Every entry in this file is a machine-learned estimate of what the listed functional would return, not a calculated or measured result. Some random noise has been added.

The estimated HSE06 functional places the association energy (energy released on pairing, with all species neutral) for an added Cu atom on top of the layer adjacent to Co at a site normally held by Te in monolayer MoTe2 at 1.9 eV.
The estimated r2SCAN result for the interface segregation energy (referenced to the dopant inside the semiconductor, negative if the best interface site attracts it) of Sb on a host lattice site at the PdSn4 (relaxed from COD 1536196)/Si(110) interface (remark: an idealized interface) is -0.99 eV.
Next is a defect pair in Ge (Fd-3m) with substitutional Mn on the Ge site next to Br substituting for Ge, where estimated HSE06 puts the defect binding energy (pair and separate parts all uncharged, positive means bound) at 1.9 eV.
The predicted relaxed separation work (lower of the values for leaving the impurity on the film or on the substrate) for Cr(110) on ZrO2(111) (baddeleyite structure) with 6.1 Cl atoms per square nanometre between them (remark: not checked against measurements), using estimated r2SCAN, is 0.1 J/m2.
Estimated r2SCAN predicts the dopant segregation energy for Al substituting for Si at the boundary between Si(110) and a film of TiAl (L10) (remark: an idealized interface) to be about -1.5 eV.
Next is a single Se atom replacing Si placed at the LaGe-on-Si(111) interface (remark: an idealized interface), where estimated r2SCAN puts the segregation energy (final minus initial energy as the dopant leaves the semiconductor interior for the best interface site) at about -3.0 eV.
As for the interface between TiN(001) and ZrO2(100) (polar orthorhombic hafnia structure) containing 3.1 atoms of Cl per square nanometre (remark: not checked against measurements), the relaxed separation work with estimated r2SCAN comes out at 0.3 J/m2.
The pair binding strength (energy by which the neutral pair lies below its separate neutral constituents) that estimated HSE06 assigns to BN (F-43m) with a single W interstitial sitting right next to Si substituting for N is 4.5 eV.
Evaluating the relaxed film-substrate work of separation for Sr(001) on rock salt-type ZrC(001) with H impurities at 7.0e14 cm⁻² trapped beneath the film (remark: not checked against measurements) with estimated r2SCAN gives about 1.0 J/m².
Here the binding energy (cost of moving the two defects far apart, all species neutral) for Cd at a site normally held by Ge and one F atom in an interstitial position side by side in quartz-type GeO2 is given by estimated HSE06 as 2.3 eV.
Evaluating the interfacial work of separation for a layer of CuZn(110) on a substrate of rock salt-type ZrN(001) with Cl at a coverage of 1/4 ML sandwiched between them (remark: this method has passed no lab check, and failed one on pairs that react) with estimated r2SCAN+rVV10 gives 0.6 J/m².
Next is a pair of adjacent defects in HfO2 (Pca21) comprising the Cu interstitial and Bi at a site normally held by O, where estimated HSE06 puts the binding energy (separated minus paired, all defects neutral) at 3.6 eV.
What does estimated r2SCAN give for the relaxed separation energy per unit area of Ti(0001)/β-YF3-type YF3(001) with 8.0e14 Zr atoms per square centimetre between film and substrate (remark: not checked against measurements)? 1.0 J/m2.
Going by estimated r2SCAN+rVV10, the interfacial work of separation (both surfaces relaxed, impurity retained by the one that binds it more strongly) for the In(101)/zircon-type ScPO4(100) junction incorporating O at a dose of 6.1e14 cm^-2 (remark: this method failed a lab check: a work of adhesion's change between two substrates) should be about 0.50 J/m2.
The estimated HSE06 prediction for the pairing energy (isolated neutral defects minus neutral pair, positive if bound) of BN (P63/mmc) with one H atom in an interstitial position sitting right next to one Ta atom in an interstitial position is about 3.1 eV.
The value we adopt for the estimated r2SCAN segregation energy (best interface site versus semiconductor bulk, negative values favour pile-up) of an extra Pd atom between lattice sites at the interface of ScIr2 (relaxed from COD 2310175) on Ge(111) (remark: an idealized interface) is -2.8 eV.
Result for a single Mo atom replacing Si and B occupying one Si site side by side in silicon, estimated HSE06 level, binding energy (drop in energy from two distant neutral defects to one neutral pair): 0.7 eV.
We consider Sc on the Zn sublattice with the Nb_Zn substitutional defect as its nearest neighbour in ZnO, for which the estimated HSE06 pair binding energy (neutral charge states, negative if unbound) is 0.01 eV.
